A fitted model's guesses for possibly hypothetical materials (not first-principles results):

We ran ML-HSE06 on ordered Rb1.5K0.5USe3(001) surface (space group #12) (from the bulk band edges) and found that its VBM depth below vacuum is 2.78 eV.

We ran ML-r²SCAN on CaBiF5 (space group Imma) (remark: without LO-TO splitting) and found that its ω_max(Γ) is 476 cm^-1.

We ran ML-r²SCAN+rVV10 on YInS2 (space group #194) and found that its shear elastic modulus is 25.7 GPa.

When Mg2RhAu(113) surface (space group #123) is calculated with ML-r²SCAN, the E_vac − E_F is 4.02 eV.

We ran ML-r²SCAN+rVV10 on a neutral Ge vacancy in NaInGeSe4 (space group #147) (germanium chemical potential at its upper limit) and found that its E_form is 2.64 eV.

When ZrNbAl6 (space group #123) is calculated with ML-r²SCAN, the electron-phonon resistivity at 300 K is 18.1 μΩ·cm.

We ran ML-r²SCAN+rVV10 on Sr2Au3As (space group #44) and found that its shear elastic modulus is 24.9 GPa.

We ran ML-r²SCAN on HfAl2Ni2Mo (space group #38) and found that its bulk modulus is 177 GPa.